# Surrogate-model predictions (not calculations)

At the ML-r²SCAN+rVV10 level, MgSbS2Br (P212121) shows an effective mass of electrons of 0.70 mₑ. According to an ML model of the study of adsorption in HSE06 (starting from r²SCAN's structures), the (10-12) surface plane of ScV6Ge6 (P6/mmm) has an oxygen adsorption energy calculated with the HSE06 hybrid functional of -2.15 eV. According to ML-r²SCAN+rVV10, F-43m AlAs(110) on Fm-3m CaTe(100) (remark: this method failed a lab check) has a work of separation per unit area of 0.33 J/m². According to ML-HSE06, SrCaCu4F16 (P63/m) has an estimated energy gap of 3.57 eV. At the ML-r2SCAN level, Sc2FeIr4AlB2 (Pbam) shows an estimated energy gap of 0.00 eV. According to ML-r2SCAN, NiZn2In (Cmcm) has a shear modulus of elasticity of 41.9 GPa. At the ML-r2SCAN level, Sc3Ni3Zn8 (Immm) shows a plasma frequency of 3.81 eV. According to ML-r2SCAN, Hf2PtGa3 (Cmmm) has a formation enthalpy of -0.67 eV per atom. According to ML-r2SCAN, Y3Zr6Ga4Co3 (P42/nnm) has an estimated energy gap of 0.00 eV. According to ML-r²SCAN+U+rVV10, the (0 1 0) surface plane of PbMnGeO4 (Pnma) has a specific surface energy of 0.77 J/m². At the ML-r2SCAN level, BaCu2In (P63/mmc) (remark: without LO-TO splitting) shows a maximum zone-center phonon frequency (no LO-TO splitting) of 185 cm-1. At the ML-r2SCAN level, Ta3Ti3Mo2 (Immm) shows an intrinsic resistivity at 300 K of 39.5 uOhm cm. At the ML-r²SCAN with HSE06 band edges level, Si replacing O in Pr2OCl3 (C2/m) (remark: further charges may be stable; 4f levels left out) shows a (0/1-) charge transition level above the VBM of 1.03 eV. According to ML-r²SCAN with HSE06's shift, melt-quenched amorphous hafnium aluminum zirconium oxide (Al/(Hf+Al+Zr) = 0.28, Zr/(Hf+Al+Zr) = 0.08) (remark: a learned potential made the glass; this method failed a lab check) has an estimated Tauc gap of 5.50 eV. At the ML model of an optimally tuned hybrid with spin-orbit coupling level, MgBeAl12Sb8Te8 (P-4m2) shows an estimated energy gap of 1.92 eV. At the ML-HSE06 with spin–orbit coupling level, the Zn0.9375Cd0.0625S0.6875Te0.3125/Ge interface, strained to Ge (001) (remark: this method failed a lab check) shows a conduction band offset (second layer relative to the first layer) of -0.09 eV. At the ML-r2SCAN level, HfGe/N-terminated diamond(001) shows an interfacial energy σ of 1.68 J/m². According to ML-r2SCAN, Bi15Pd3Pt4Au6 (C2) has a shear modulus of elasticity of 21.8 GPa. At the ML-r2SCAN level, Co/Si(110), with Bi segregation shows an interfacial energy σ of 1.01 J/m². According to ML-r2SCAN, ZrN/InGaP2(110) has an interfacial energy σ of 1.46 J/m². At the ML-r2SCAN level, YPtCuGa2 (P4/nmm) shows a plasma frequency of 5.31 eV. According to ML-r2SCAN, Mg3Bi3Ir10 (P-1) has a shear modulus of elasticity of 51 GPa. According to ML-r2SCAN, Hg2GaSbN4 (Pmn21) has an estimated energy gap of 0.00 eV. According to ML-HSE06 with spin–orbit coupling, InAs0.875Sb0.125/GaSb on AlSb(001) (remark: this method failed a lab check) has a conduction band offset (second layer relative to the first layer) of 0.82 eV.